Crystal & Functional & Remark & Vt shift [V] \\
\hline
a-SiO2/a-HfO2 heterostructure with a ternary oxide interlayer of 75 cation% Nb and 25 cation% Na & ML-r²SCAN & a learned potential made the glass; this method failed a lab check; the HfO2 is largely crystalline & -0.650 \\
a-SiO2/a-HfO2 heterostructure with a ternary oxide interlayer of 50 cation% Ra and 50 cation% Tl & ML-r²SCAN & a learned potential made the glass; this method failed a lab check; the HfO2 is largely crystalline & -1.298 \\
amorphous SiO2/HfO2 with an oxide layer of 75% Ac and 25% Ho & ML-r²SCAN & a learned potential made the glass; this method failed a lab check; the HfO2 is largely crystalline & -0.538 \\
amorphous SiO2/HfO2 with an oxide layer of 75% In and 25% Y & ML-r²SCAN & a learned potential made the glass; this method failed a lab check; the HfO2 is largely crystalline & -0.210 \\
amorphous SiO2/HfO2 with an oxide layer of 75% Dy and 25% Yb & ML-r²SCAN & a learned potential made the glass; this method failed a lab check; the HfO2 is largely crystalline & -0.368 \\
a-SiO2/a-HfO2 heterostructure with a ternary oxide interlayer of 75 cation% Dy and 25 cation% C & ML-r²SCAN & a learned potential made the glass; this method failed a lab check; the HfO2 is largely crystalline & -0.379 \\
amorphous SiO2/HfO2 with an oxide layer of 75% Sm and 25% Ta & ML-r²SCAN & a learned potential made the glass; this method failed a lab check; the HfO2 is largely crystalline & -0.357 \\
a-SiO2/GaO_x/a-HfO2 & ML-r²SCAN & a learned potential made the glass; this method failed a lab check; the HfO2 is largely crystalline & 0.134 \\
a-SiO2/a-HfO2 heterostructure with a ternary oxide interlayer of 75 cation% Cs and 25 cation% In & ML-r²SCAN & a learned potential made the glass; this method failed a lab check; the HfO2 is largely crystalline & -1.819 \\
a-SiO2/a-HfO2 heterostructure with a ternary oxide interlayer of 75 cation% Eu and 25 cation% Li & ML-r²SCAN & a learned potential made the glass; this method failed a lab check; the HfO2 is largely crystalline & -0.580 \\
a-SiO2/a-HfO2 heterostructure with a ternary oxide interlayer of 50 cation% Na and 50 cation% Ga & ML-r²SCAN & a learned potential made the glass; this method failed a lab check; the HfO2 is largely crystalline & -0.862 \\
amorphous SiO2/HfO2 with an oxide layer of 50% Ba and 50% Zr & ML-r²SCAN & a learned potential made the glass; this method failed a lab check; the HfO2 is largely crystalline & -0.860 \\
a-SiO2/a-HfO2 heterostructure with a ternary oxide interlayer of 75 cation% Pb and 25 cation% Gd & ML-r²SCAN & a learned potential made the glass; this method failed a lab check; the HfO2 is largely crystalline & -0.796 \\
amorphous SiO2/HfO2 with an oxide layer of 50% Be and 50% Ge & ML-r²SCAN & a learned potential made the glass; this method failed a lab check; the HfO2 is largely crystalline & 0.089 \\
(Ac,Tl)Ox-inserted amorphous SiO2/HfO2 at a cation dose of 3.6×10¹⁴ cm⁻² (50% Ac, 50% Tl) & ML-r²SCAN & a learned potential made the glass; this method failed a lab check; the HfO2 is largely crystalline & -0.909 \\
amorphous SiO2/HfO2 with an oxide layer of 75% Rb and 25% Zr & ML-r²SCAN & a learned potential made the glass; this method failed a lab check; the HfO2 is largely crystalline & -1.631 \\
a-SiO2/a-HfO2 heterostructure with a ternary oxide interlayer of 75 cation% Po and 25 cation% Yb & ML-r²SCAN & a learned potential made the glass; this method failed a lab check; the HfO2 is largely crystalline & -0.770 \\
a-SiO2/a-HfO2 heterostructure with a ternary oxide interlayer of 50 cation% Ba and 50 cation% P & ML-r²SCAN & a learned potential made the glass; this method failed a lab check; the HfO2 is largely crystalline & -0.846 \\
amorphous SiO2/HfO2 with an oxide layer of 50% Ac and 50% Bi & ML-r²SCAN & a learned potential made the glass; this method failed a lab check; the HfO2 is largely crystalline & -0.757 \\
a-SiO2/a-HfO2 heterostructure with a ternary oxide interlayer of 75 cation% Pm and 25 cation% Y & ML-r²SCAN & a learned potential made the glass; this method failed a lab check; the HfO2 is largely crystalline & -0.521 \\
a-SiO2/a-HfO2 heterostructure with a ternary oxide interlayer of 50 cation% Al and 50 cation% Na & ML-r²SCAN & a learned potential made the glass; this method failed a lab check; the HfO2 is largely crystalline & -0.846 \\
amorphous SiO2/HfO2 with an oxide layer of 75% Ti and 25% Ga & ML-r²SCAN & a learned potential made the glass; this method failed a lab check; the HfO2 is largely crystalline & -0.010 \\
a-SiO2/a-HfO2 heterostructure with a ternary oxide interlayer of 75 cation% Be and 25 cation% Ba & ML-r²SCAN & a learned potential made the glass; this method failed a lab check; the HfO2 is largely crystalline & -0.417 \\
a-SiO2/a-HfO2 heterostructure with a ternary oxide interlayer of 75 cation% Ba and 25 cation% Li & ML-r²SCAN & a learned potential made the glass; this method failed a lab check; the HfO2 is largely crystalline & -1.304 \\